| Crystal | Symmetry | Method | Remark | Result |
|---|---|---|---|---|
| amorphous Ni74Y14Mo12 | - | ML-r2SCAN meta-GGA | a learned potential made the glass; the modulus is about 15% above a fully relaxed glass's | Young's modulus 106 GPa |
| HfCa2O4 | I4/mmm | ML-r2SCAN, quasi-harmonic to first order | - | mean linear thermal expansion at 300 K by r2SCAN 11.2 10⁻⁶/K |